ML-r2SCAN+U gives CaCrCoO4 (Cm) (remark: without LO-TO splitting) a top zone-centre optical mode of 669 1/cm.

ML-r²SCAN predicts that Tl₂MgSiO₄(010) (Pc, No. 7) has an E_vac − E_VBM of 5.4 eV.

ML-r2SCAN+rVV10 predicts that Ca(111) on a FeB-type TiSi(110) substrate (remark: this method failed a lab check) has a work of separation of 1.8 J m-2.

ML-r2SCAN+rVV10 predicts that Zr₃Al₃C₅(0001) [P6₃/mmc] on top of WSe₂(0001) [P6₃/mmc] (remark: this method failed a lab check) has a work of separation of 1.0 J m-2.

ML-r2SCAN+rVV10 with HSE06 band edges gives a Nb₄O₅(201) [P4₂/nmc]/La₂O₃(011̄1) [P3̄m1] stack (remark: this method failed a lab check) an n-type Schottky barrier height of 1.6 eV.

ML-r2SCAN+rVV10 with HSE06 band edges gives W(110) on a Sr-terminated orthorhombic perovskite-type SrSnO₃(010) substrate an n-type Schottky barrier height of -0.2 eV.

ML-r2SCAN+rVV10 gives Li2NaI3 (C2/m) an estimated energy band gap of 4.7 eV.

an ML model of a learned potential predicts that amorphous Si81Sc13Ti6 oxynitride with 6% N has a dens. of 2.4 g/cc.

ML-HSE predicts that CaGeS₃(100) (C2/m, No. 12) (from the bulk band edges) has an E_vac − E_VBM of 6.9 eV.

ML-r²SCAN gives BiVSeO₆ (P1̄, No. 2) a r2SCAN-calculated ε_inf of 5.3.

ML-r²SCAN gives Ti₆Si₂B(112̄0) (P6̄2m, No. 189) a H adsorption energy (r2SCAN) of -1.4 eV.

ML-r²SCAN predicts that Gd3AgSnS7 (P63) (at 300 K) has a lattice thermal conductivity without isotope scattering of 1.1 W m-1 K-1.

ML-r2SCAN+rVV10, from the Fermi surface gives HfMn₂ (I4₁/amd, No. 141) a direction-averaged plasma frequency of 2.3 eV.

ML-r2SCAN+rVV10 gives a neutral Se vacancy in Bi8Se3 (P-3m1) (Se-rich) an energy of formation of 1.8 eV.

ML-HSE gives TlBa₂Nb₃O₁₀ (Amm2, No. 38) an estimated energy band gap of 2.6 eV.

ML-TASK predicts that K₇Li₁₂YCr₇O₃₂ (P3̄m1, No. 164) has an estimated energy band gap of 3.3 eV.